Estimates for ideal, clean interfaces

formula & theory & remark & work of separation [J/m²] \\
\hline
tetragonal Mo$_2$N(001)/cubic Co$_2$MnSn(110) & surrogate r²SCAN+rVV10 & - & 3.49 \\
cubic PaIr$_3$(100)/cubic InSb(100) & surrogate r²SCAN+rVV10 & this method failed a lab check: work of separation & 3.32 \\
cubic LiZnP(110)/orthorhombic Sr$_3$GeO(100) & surrogate r²SCAN+rVV10 & - & 0.95 \\
cubic Sc$_4$C$_3$(100)/tetragonal SrO$_2$(001) & surrogate r²SCAN+rVV10 & - & 2.68 \\
hexagonal Ru(0001)/cubic TmAu(100) & surrogate r²SCAN+rVV10 & - & 3.92 \\
hexagonal LaCu$_2$(10-10)/tetragonal CrO$_2$(100) & surrogate r²SCAN+rVV10 & - & 3.2 \\
Rh(111) on SrF2(111) (fluorite structure) & surrogate r²SCAN+rVV10 & this method failed a lab check: a work of adhesion's change between two substrates & 0.64 \\
I-42d CuAlS2(110) on R-3m CaCN2(01-12) & surrogate r²SCAN+rVV10 & - & 1.16 \\
orthorhombic FeSe$_2$(010)/rhombohedral AlF$_3$(10-14) & surrogate r²SCAN+rVV10 & - & 0.78 \\
I4/mcm Co2B(110) on P42/mnm MoO2(001) & surrogate r²SCAN+rVV10 & - & 2.94 \\
Fm-3m K2SiF6(110) on F-43m AlP(100) & surrogate r²SCAN+rVV10 & - & 0.51 \\
tetragonal In(110)/cubic Ge(110) & surrogate r²SCAN+rVV10 & this method failed a lab check: work of separation & 1.58 \\
cubic YIr$_2$(111)/trigonal Ti$_3$O(0001) & surrogate r²SCAN+rVV10 & - & 4.38 \\
Bi(0001) on an aluminium diboride-structured MgB$_2$(10−11) substrate & surrogate r²SCAN+rVV10 & this method has passed no lab check, and failed one on pairs that react & 0.93 \\
cubic La(111)/cubic Th(111) & surrogate r²SCAN+rVV10 & - & 1.94 \\
orthorhombic TiSi(210)/rhombohedral YOF(0001) & surrogate r²SCAN+rVV10 & this method failed a lab check: work of separation & 0.44 \\